Estimates, from a fitted model

Columns: ML-estimated atomic volume Ω [Å³]; ML-estimated melting temperature [K]; ML-estimated Debye temperature θ_D [kelvin]
Cs<sub>3</sub>F<sub>8</sub>HSi (C2/c, no. 15) is 18.68, 660, 190
Cs<sub>3</sub>CeTe<sub>5</sub>N<sub>2</sub>O<sub>5</sub> is 27.1, 890, 160
Ba<sub>3</sub>LaMn<sub>2</sub>O<sub>8</sub> is 14.98, 1900, 360
Tl<sub>2</sub>S<sub>3</sub> is 25.8, 660, 140
VSiF6·4H2O is 9.32, 510, 400
Yb<sub>4</sub>Sb<sub>6</sub>N<sub>7</sub> is 18.15, 1400, 250
K<sub>3</sub>As<sub>5</sub>Te<sub>4</sub>H<sub>8</sub>S<sub>24</sub> is 22.0, 570, 200
LiHoH<sub>4</sub> is 9.36, 1100, 480
Hf<sub>0.98</sub>Ga<sub>0.02</sub> is 22.2, 2300, 240
SnH<sub>10</sub>Yb<sub>4</sub>SO<sub>2</sub> is 11.99, 920, 290
AuBrMg<sub>2</sub>O<sub>9</sub>Si<sub>3</sub> is 13.36, 1400, 420
La<sub>2</sub>NiSe<sub>4</sub>O<sub>12</sub> is 14.73, 1200, 310
Ba<sub>3</sub>AgIr<sub>2</sub>O<sub>9</sub> is 14.58, 1500, 270
NiS<sub>4</sub>O<sub>9</sub> is 14.07, 610, 330
As<sub>2</sub>RuO<sub>7</sub> is 12.30, 1100, 400
H4Pb3C4.8Cu1.2N6O8 is 12.61, 740, 250